Estimates from a network trained on simulations for materials that may not exist

* Cs2KRb2NaO18 [P-1, No. 2], at 300 K: ML-DFT-r2SCAN lattice thermal conductivity κ$_{pure}$ of isotopically pure material 0.6 W/(m·K)
* KFe6Sb3P4 [Pmmm], (112) surface: ML-RPBE hydrogen adsorption energy calculated with the RPBE functional -0.3 eV
* ZrPt2 [I4/mmm], (001) surface: ML-DFT-r2SCAN E$_{surf}$ 1.7 J m⁻²
* TiN(100) on top of Cs$_{2}$O$_{3}$(110) (Cmc2$_{1}$): ML-r2SCAN+rVV10 with HSE06 band edges (remark: this method failed a lab check) Schottky barrier height for electrons 0.8 eV
* CaMg$_{7}$Zn$_{5}$ [Imm2]: ML-DFT-r2SCAN shear modulus 34 GPa
* ordered Ta$_{0.5}$Nb$_{2.5}$W [I4/mmm]: ML-DFT-r2SCAN shear modulus 43 GPa
* CuPtS2 [P42/mmc], neutral S vacancy, S-rich: ML-DFT-r2SCAN formation energy 2.6 eV
* CaCu$_{3}$F$_{8}$ [Pm-3m]: ML-DFT-r2SCAN clamped-ion dielectric permittivity ε(∞) 2.7
* HoFeCo [Imma], (101) surface: ML-DFT-r2SCAN work function φ 2.8 eV
* Bi24PdSb7S48 [P1]: ML-DFT-HSE06 estimated band gap 1.1 eV
* TiAl(101) on HfC(001) (rock salt structure): ML-r2SCAN+rVV10 (remark: this method failed a lab check) work of separation 2.6 J m⁻²
* Sr3Cu2In [P4/mmm]: ML-DFT-r2SCAN unscreened plasma frequency 4.5 eV
* Na5Ac4Si4O16F [Cc], at 300 K: ML-DFT-r2SCAN lattice thermal conductivity κ$_{pure}$ of isotopically pure material 1.0 W/(m·K)
* Ba$_{3}$SrCo$_{4}$O$_{12}$ [Pm]: ML-r2SCAN+U hole effective mass m$_{h}$* 5 mₑ
* In$_{2}$GaN$_{3}$(100) surface [Imm2]: ML-r2SCAN+rVV10 E$_{surf}$ 1.8 J m⁻²
* SbAsOSeS [P2$_{1}$/c]: ML-r2SCAN+D4 bulk modulus B 18 GPa
* Rb$_{2}$Se(111)/CuInSe$_{2}$(103): ML-r2SCAN+rVV10 with HSE06 band edges barrier height for holes going from Rb$_{2}$Se to CuInSe$_{2}$ 0.0 eV
* interface between Os(0001) and KMgF$_{3}$(110): ML-r2SCAN+rVV10 (remark: this method failed a lab check) work of separation 0.6 J m⁻²
* Ta$_{2}$Pd$_{3}$S$_{8}$ [Pbam], H$_\text{i}$ center, in the growth that favours it most: ML-r2SCAN with HSE06 band edges (remark: further charges may be stable) defect formation energy at mid-gap 0.9 eV
* KMgP3Se9 [P-6c2], K on Mg's site: ML-r2SCAN with HSE06 band edges (remark: further charges may be stable) (0/−1) level relative to the valence band maximum 0.6 eV
* La7Ga2Te2 [Imm2], Ga migration by the vacancy mechanism, path: the easiest: ML-r2SCAN on a learned potential's paths migration energy 1.9 eV
* P63/mmc Tm(0001) on P-3m1 MgBr2(0001): ML-r2SCAN+rVV10 with HSE06 band edges (remark: this method failed a lab check; 4f levels left out) Schottky barrier height for electrons 0.3 eV
* TiP2O7 [C2/c]: ML-r2SCANh clamped-ion dielectric permittivity ε(∞) 3.4
* NiSb$_{2}$ contact on Si(111): ML-DFT-r2SCAN energy per unit interface area 0.5 J m⁻²
* NiPd2AuAl4 [R-3m]: ML-DFT-HSE06 estimated band gap 0.0 eV
* interface between Bi(0001) and Ta-terminated Ta$_{2}$N(10−11): ML-r2SCAN+rVV10 (remark: this method failed a lab check) work of separation 2.4 J m⁻²
* amorphous Si–Zr–O–N (35.5 at.% Si, 3.5 at.% Zr, 26.8 at.% O and 34.1 at.% N): ML-DFT-r2SCAN (remark: a learned potential made the glass) static dielectric constant 8
* In$_{x}$Ga$_{1-x}$Sb (x = 0.125)/Al$_{x}$Ga$_{1-x}$Sb (x = 0.125) on a (001) InAs substrate: ML-HSE06 + spin-orbit coupling (remark: this method failed a lab check) barrier height for holes going from In$_{0.125}$Ga$_{0.875}$Sb to Al$_{0.125}$Ga$_{0.875}$Sb 0.1 eV
* ML GaS/AuIn$_{2}$(111) interface: ML-r2SCAN+rVV10 unrelaxed work of adhesion 0.3 J m⁻²
* Si$_{2}$Ni$_{3}$Se$_{2}$F$_{22}$ [Pnma]: ML-DFT-r2SCAN low-frequency dielectric constant 4.9
* Tb$_{2}$In$_{2}$Ge$_{2}$Sb [P-4]: ML-DFT-r2SCAN unscreened plasma frequency 3.8 eV
* P63/mmc AuSn(0001) on R-3m Ba3P2O8(0001): ML-r2SCAN+rVV10 with HSE06 band edges (remark: this method failed a lab check) Schottky barrier height for electrons 4.4 eV